Estimates, from a fitted model

MnBrO5 shows an ML-estimated volume per atom of around 13.29 Å³ per atom.